Estimates, from a fitted model

Columns: ML-estimated band gap [electronvolts]; ML-estimated melting point [K]
Cs4Zr2P5Te17 0.97, 900
Cs<sub>2</sub>RuI<sub>6</sub>O<sub>18</sub> 2.14, 700
CdS0.94Se0.06 2.34, 1600
Na<sub>3</sub>GeSb<sub>2</sub>AsS<sub>8</sub> 2.02, 770
Sn0.37Ge0.63Se 0.96, 860
rubidium niobium thallium selenide Rb<sub>2</sub>NbTlSe<sub>4</sub> 2.10, 1000
AlCsS<sub>2</sub>O<sub>8</sub> 7.97, 1000
TaYNO<sub>2</sub> 1.69, 2400
In<sub>2</sub>K<sub>2</sub>GeSe<sub>6</sub> 2.30, 960
potassium cesium erbium sulfide K<sub>0.9</sub>Cs<sub>0.1</sub>ErS<sub>2</sub> 3.93, 1900
Ir<sub>2</sub>Mn<sub>2</sub>S<sub>3</sub>O<sub>2</sub> 1.12, 1500
Ba<sub>2</sub>MnCu<sub>2</sub>S<sub>2</sub>O<sub>2</sub> 1.81, 1500
Yb2Ga2Ag2Cl8O3 3.40, 910
MgNa<sub>2</sub>SiS<sub>4</sub> 4.23, 1200
Cs2TeBr5.6I0.4 2.06, 970
ScPS<sub>4</sub> (space group Ibam) 2.46, 1100
S<sub>0.58</sub>W<sub>0.31</sub>Se<sub>1.42</sub>Mo<sub>0.69</sub> 1.65, 1500
Gd<sub>4</sub>TiS<sub>4</sub>O<sub>4</sub> 1.11, 1900
rubidium magnesium niobium selenide Rb<sub>2</sub>MgNb<sub>2</sub>Se<sub>11</sub> 1.45, 990
Ca<sub>3</sub>Si<sub>0.83</sub>Ge<sub>0.17</sub>O 0.83, 1800
InCuSe<sub>1.18</sub>S<sub>0.82</sub> 1.13, 1200
Sr<sub>0.8</sub>Ba<sub>3.2</sub>Ge<sub>3</sub>S<sub>9</sub>Cl<sub>2</sub> 3.01, 1200
Tl<sub>3</sub>Sb<sub>0.91</sub>Ge<sub>0.09</sub>S<sub>4</sub> (space group I-42m) 1.75, 690
CdMn<sub>4</sub>O<sub>12</sub>Sn<sub>3</sub> 2.51, 1600